crystal  method  remark  result
amorphous Nb0.8Y0.2O2.3 deposited on single-layer MoSe2  ML-r²SCAN with hybrid band edges  a learned potential made the glass; this method failed a lab check  conduction-band offset ΔEc (Nb0.8Y0.2O2.3 minus MoSe2) 0.3 eV
amorphous Al0.9Ca0.1O1.05N0.26 on GaN  ML-r²SCAN with hybrid band edges  a learned potential made the glass; this method failed a lab check  conduction-band offset ΔEc (Al0.9Ca0.1O1.05N0.26 minus GaN) 2.1 eV
amorphous Sc0.7Mg0.3O1.35 deposited on single-layer MoS2  ML-r²SCAN with hybrid band edges  a learned potential made the glass; this method failed a lab check  conduction-band offset ΔEc (Sc0.7Mg0.3O1.35 minus MoS2) 3.1 eV
amorphous Ba0.7In0.3O1.15 deposited on GaN  ML-r²SCAN with hybrid band edges  a learned potential made the glass; this method failed a lab check  conduction-band offset ΔEc (Ba0.7In0.3O1.15 minus GaN) 0.4 eV
amorphous LaTaO4 on monolayer MoSe2  ML-r²SCAN with hybrid band edges  a learned potential made the glass; this method failed a lab check  conduction-band offset ΔEc (LaTaO4 minus MoSe2) 2.3 eV
amorphous Tm0.7Sc0.3O1.29N0.14 on GaN  ML-r²SCAN with hybrid band edges  a learned potential made the glass; this method failed a lab check; 4f levels left out  conduction-band offset ΔEc (Tm0.7Sc0.3O1.29N0.14 minus GaN) 1.4 eV
amorphous Hf0.7As0.3O2.15 deposited on GaN  ML-r²SCAN with hybrid band edges  a learned potential made the glass; this method failed a lab check  conduction-band offset ΔEc (Hf0.7As0.3O2.15 minus GaN) 1.9 eV
amorphous Ta0.6In0.4O2.1 deposited on GaN  ML-r²SCAN with hybrid band edges  a learned potential made the glass; this method failed a lab check  conduction-band offset ΔEc (Ta0.6In0.4O2.1 minus GaN) 0.7 eV
amorphous B2Hf2O7 on GaAs  ML-r²SCAN with hybrid band edges  a learned potential made the glass; this method failed a lab check  conduction-band offset ΔEc (B2Hf2O7 minus GaAs) 2.7 eV
amorphous Zn0.8Al0.2O1.1 on GaN  ML-r²SCAN with hybrid band edges  a learned potential made the glass; this method failed a lab check  conduction-band offset ΔEc (Zn0.8Al0.2O1.1 minus GaN) 0.0 eV
amorphous Al0.5Y0.5O1.29N0.14 deposited on Ge  ML-r²SCAN with hybrid band edges  a learned potential made the glass; this method failed a lab check  conduction-band offset ΔEc (Al0.5Y0.5O1.29N0.14 minus Ge) 2.5 eV
amorphous Ta0.9Sb0.1O2.5 on 4H-SiC  ML-r²SCAN with hybrid band edges  a learned potential made the glass; this method failed a lab check  conduction-band offset ΔEc (Ta0.9Sb0.1O2.5 minus 4H-SiC) 0.4 eV
amorphous Si3N4 deposited on 4H-SiC  ML-r²SCAN with hybrid band edges  a learned potential made the glass; this method failed a lab check  conduction-band offset ΔEc (Si3N4 minus 4H-SiC) 1.4 eV
amorphous Ge0.6B0.4O1.8 deposited on 4H-SiC  ML-r²SCAN with hybrid band edges  a learned potential made the glass; this method failed a lab check  conduction-band offset ΔEc (Ge0.6B0.4O1.8 minus 4H-SiC) 1.1 eV
amorphous Al0.6Si0.4O1.7 deposited on InGaAs2  ML-r²SCAN with hybrid band edges  a learned potential made the glass; this method failed a lab check  conduction-band offset ΔEc (Al0.6Si0.4O1.7 minus InGaAs2) 3.9 eV
amorphous P0.6Ga0.4O2.1 deposited on GaN  ML-r²SCAN with hybrid band edges  a learned potential made the glass; this method failed a lab check  conduction-band offset ΔEc (P0.6Ga0.4O2.1 minus GaN) 3.2 eV
amorphous Ta0.9Pr0.1O2.4 deposited on single-layer MoSe2  ML-r²SCAN with hybrid band edges  a learned potential made the glass; this method failed a lab check; 4f levels left out  conduction-band offset ΔEc (Ta0.9Pr0.1O2.4 minus MoSe2) 0.9 eV
amorphous Al2Zn2O5 on Ga2AsSb  ML-r²SCAN with hybrid band edges  a learned potential made the glass; this method failed a lab check  conduction-band offset ΔEc (Al2Zn2O5 minus Ga2AsSb) 1.2 eV
amorphous Sr0.8Si0.2O1.2 deposited on single-layer WSe2  ML-r²SCAN with hybrid band edges  a learned potential made the glass; this method failed a lab check  conduction-band offset ΔEc (Sr0.8Si0.2O1.2 minus WSe2) 2.9 eV
amorphous Ge0.6B0.4O1.8 deposited on InAs  ML-r²SCAN with hybrid band edges  a learned potential made the glass; this method failed a lab check  conduction-band offset ΔEc (Ge0.6B0.4O1.8 minus InAs) 3.3 eV
amorphous Ti0.9Ta0.1O1.76N0.2 deposited on Si  ML-r²SCAN with hybrid band edges  a learned potential made the glass; this method failed a lab check  conduction-band offset ΔEc (Ti0.9Ta0.1O1.76N0.2 minus Si) 0.0 eV
amorphous Al0.5La0.5O1.29N0.14 deposited on GaN  ML-r²SCAN with hybrid band edges  a learned potential made the glass; this method failed a lab check  conduction-band offset ΔEc (Al0.5La0.5O1.29N0.14 minus GaN) 1.9 eV
amorphous Hf0.3Si0.7O2 deposited on single-layer MoS2  ML-r²SCAN with hybrid band edges  a learned potential made the glass; this method failed a lab check  conduction-band offset ΔEc (Si0.7Hf0.3O2 minus MoS2) 2.8 eV
amorphous La2O3 deposited on single-layer MoTe2  ML-r²SCAN with hybrid band edges  a learned potential made the glass; this method failed a lab check  conduction-band offset ΔEc (La2O3 minus MoTe2) 3.2 eV